Machine-learning estimates, not calculations

With surrogate r2SCAN+rVV10, we obtain for I41md NbP(101) on R-3m CuGaO2(11-20) (remark: this method failed a lab check: work of separation) a work of separation of 1.71 J/m².